Surrogate-model predictions

Pbcn FeAl3Si2(001) on I41/amd Mo2N(001) / ML-r2SCAN+rVV10 / work per unit area to separate the interface into two free surfaces 3.73 J/m^2
Sr4As2O(101) (I4/mmm) on top of MoS2(0001) (P6_3/mmc) / ML-r2SCAN+rVV10 / work per unit area to separate the interface into two free surfaces 0.67 J/m^2